Estimated by a model fitted to DFT

monoclinic ZrO2, In substituting for Zr next to the P-on-O substitution; estimated HSE06 (remark: shallow levels aren't counted); (+4/+2) level measured from the valence band maximum 2.39 eV